A fitted model's guesses for real and hypothetical materials (not calculations).

Ti2SnO6 [C2/c] was studied in ML-r²SCANh, where its estimated band-gap energy equals 4.0 eV.

a fcc Rh (111)/antifluorite K2Te (110) stack was studied in ML-r²SCAN+rVV10 with HSE06 band edges (remark: this method failed a lab check), where its n-type Schottky barrier equals 0.5 eV.

Ba2InTaO6 [R-3m] was studied in ML-PBE0, where its static dielectric constant equals 32.

Within ML-vdW-DF-cx, Y12Nb2SeS9 [P4/nmm] is found to have a formation energy of -1.8 eV atom⁻¹.